Surrogate-model predictions

ML-estimated r2SCAN gives the Hf_Si-V_Si pair in charge state -2 in SiC in F-43m (3C) a migration barrier of 3.78 eV.